| Formula | Space group | Case | Functional | Remark | Result |
|---|---|---|---|---|---|
| Ta in Au at 750 K | - | - | ML-DFT (r2SCAN) | - | grain boundary segregation free energy -0.2 eV |
| amorphous Au74Al26 oxide | - | - | ML-DFT (r2SCAN) | a learned potential made the glass | static dielectric constant 12 |
| Ba6ZrSb4O18 | R-3m | - | ML-r2SCAN+rVV10 | - | bulk modulus B0 125 GPa |
| Co1 Fe1 O6 Sc2(1 0 1) | P4mm | - | ML-DFT (r2SCAN) | - | surface energy σ 1.2 J/m^2 |
| B4 Pt5 Sr2(2 0 1̄) | C2/m | - | ML-DFT (r2SCAN) | - | work function Φ 3.4 eV |
| MnPt2Ag7 | P4/mmm | - | ML-DFT (r2SCAN) | - | bulk modulus B0 127 GPa |
| C5 La2 Ta4 | C2/m | - | ML-DFT (r2SCAN) | - | predicted bandgap 0.0 eV |
| Sr7Mg7Zn5Te18Se | R3m | at 300 K | ML-r2SCAN+rVV10 | - | phonon thermal conductivity of the isotopically pure crystal 1.1 W/(m·K) |
| La6Al11NbO28 | C2 | - | ML-DFT (r2SCAN) | - | bulk modulus B0 125 GPa |
| Si₀.₆₁Al₀.₃₄Y₀.₀₅O₁.₅₄₇N₀.₁₇₂ glass | - | - | ML-DFT (r2SCAN) | a learned potential made the glass | ΔE_form -2.8 eV atom⁻¹ |
| Ni2 Pb3 S4(0001) | P3̄m1 | - | ML-vdW-DF3-opt2 | - | surface energy σ 0.3 J/m^2 |
| CaGe2O5 | Pbam | - | ML-SCAN | - | predicted bandgap 3.8 eV |
| amorphous Hf88Lu12 oxynitride with 35% N | - | - | ML-r2SCAN with HSE06's shift | a learned potential made the glass; this method failed a lab check | predicted Tauc gap 3.5 eV |
| film of I4/mmm Sr₂TiO₄(110) on I4/mmm SrO₂(001) | - | - | ML-r2SCAN+rVV10 with HSE06 band edges | - | valence band offset (Sr₂TiO₄ relative to SrO₂) -0.2 eV |
| NaSbO₃/BaTiO₃ heterojunction, coherently strained to (001)-oriented K₀.₅Na₀.₅NbO₃ | - | - | an ML model of a dielectric-dependent hybrid + spin-orbit coupling | this method failed a lab check | valence band offset (NaSbO₃ relative to BaTiO₃) -1.0 eV |
| BiPO3 | P21212 | (001) surface | ML-DFT (r2SCAN) | - | ionisation energy 5.5 eV |